Estimated by a model fitted to DFT

| Crystal | Space group | System | Method | Remark | Result |
|---|---|---|---|---|---|
| wurtzite GaN | P63mc | Cd on Ga's site next to Cl on N's site | surrogate HSE | - | binding energy of the complex (Cd_Ga′ + Cl_N^{••} -> (Cd_Ga–Cl_N)^{•}, positive means attraction) 1.36 eV |
| CdTe | - | Zn_Cd-Mo_Cd associate | estimated HSE | shallow levels aren't counted | ε(+/0) − Ev 0.79 eV |
| tetragonal SrTiO3 | - | Vac_Ti-In_Sr associate | ML-estimated HSE | - | binding energy of the complex (In_Sr^{•} + Vac_Ti^{×} -> (In_Sr–Vac_Ti)^{•}, positive means attraction) 0.16 eV |
| BeO | P63mc | migration of the P_O–Vac_O pair, wurtzite, charge state 0 | surrogate HSE | - | migration barrier 3.88 eV |
| low quartz (SiO2) | - | Cr_i-Be_Si associate | ML-predicted HSE | shallow levels aren't counted | ε(2+/+) − Ev 0.21 eV |
| 4H-SiC | - | C_i-Zr_C associate | ML-predicted HSE | - | binding energy of the complex (EF at the CBM, positive means attraction) 1.21 eV |
| rhombohedral perovskite LaAlO3 | - | Ti_La-Sr_Al associate | estimated HSE | shallow levels aren't counted | ε(+/0) − Ev 0.76 eV |
| AlN | - | Co_i-Ga_Al associate | ML-HSE | - | binding energy of the complex (EF at the CBM, positive means attraction) 0.37 eV |